Learned estimates of DFT results (not first-principles results):

Calculations on Li2AcInSe4 (#2) with ML-r2SCAN shifted to the HSE06 gap yield a birefringence at 589 nm of 0.077. With ML-r2SCAN+rVV10 shifted to the HSE06 gap, we obtain for MnH24C27N10O6 (#12) a birefringence at 589 nm of 0.39. With ML-r2SCAN+rVV10 shifted to the HSE06 gap, we obtain for Cd(C2H6OS)2(SCN)2 (#2) a birefringence at 589 nm of 0.203. With ML-r2SCAN+rVV10 shifted to the HSE06 gap, we obtain for N10H16O3 (#4) a birefringence at 589 nm of 0.133. With ML-r2SCAN shifted to the HSE06 gap, we obtain for Tl2Ti(IO3)6 (#148) a birefringence at 589 nm of 0.050. With ML-r2SCAN+rVV10 shifted to the HSE06 gap, we obtain for NaPb2LaSe4 (#10) a birefringence at 589 nm of 0.161. With ML-r2SCAN shifted to the HSE06 gap, we obtain for Cu3GeO2(VO4)2 (P21/m) a birefringence at 589 nm of 0.164. Calculations on EuPO2F (#11) with ML-r2SCAN shifted to the HSE06 gap yield a birefringence at 589 nm of 0.103. With ML-r2SCAN+rVV10 shifted to the HSE06 gap, we obtain for Ag15Nb2V3Se20 (Pc) a birefringence at 589 nm of 0.110. With ML-r2SCAN+rVV10 shifted to the HSE06 gap, we obtain for N7H4F2O2 (#14) a birefringence at 589 nm of 0.34. Calculations on Ba2CrSe4 (#62) with ML-r2SCAN+rVV10 shifted to the HSE06 gap yield a birefringence at 589 nm of 0.43. With an ML model of an independent-particle absorption spectrum (r2SCAN, shifted to HSE06's gap), we obtain for HfSnO4 (Cmmm) a birefringence at 589 nm of 0.105. Calculations on NaBaI3 (#62) with ML-r2SCAN+U shifted to the HSE06 gap yield a birefringence at 589 nm of 0.0120. With an ML model of an independent-particle absorption spectrum (r2SCAN, shifted to HSE06's gap), we obtain for Ca2AuO3 (#39) a birefringence at 589 nm of 1.24. With ML-r2SCAN+rVV10 shifted to the HSE06 gap, we obtain for C3H7N4F (C2/c) a birefringence at 589 nm of 0.235. With ML-r2SCAN+U shifted to the HSE06 gap, we obtain for PbBiCoTiS6 (#44) a birefringence at 589 nm of 0.47. Calculations on Tm2GePbO7 (P41212) with ML-r2SCAN shifted to the HSE06 gap yield a birefringence at 589 nm of 0.028. Calculations on C6H12Cl2CaSe2 (#36) with ML-r2SCAN+rVV10 shifted to the HSE06 gap yield a birefringence at 589 nm of 0.089. With ML-r2SCAN+U shifted to the HSE06 gap, we obtain for GaW2MoO8 (#13) a birefringence at 589 nm of 0.33. With ML-r2SCAN+rVV10 shifted to the HSE06 gap, we obtain for Si6H8MnN10O2 (Aea2) a birefringence at 589 nm of 0.033. Calculations on GeC6N4H8F6 (#65) with ML-r2SCAN+rVV10 shifted to the HSE06 gap yield a birefringence at 589 nm of 0.31. Calculations on Hf2Pd2GaSb (I-42d) with ML-r2SCAN shifted to the HSE06 gap yield a birefringence at 589 nm of 0.160. With ML-r2SCAN+rVV10 shifted to the HSE06 gap, we obtain for CeGdO2Cl2 (#99) a birefringence at 589 nm of 0.042. With ML-r2SCAN+rVV10 shifted to the HSE06 gap, we obtain for C12H7BrN2O2S (#2) a birefringence at 589 nm of 0.69.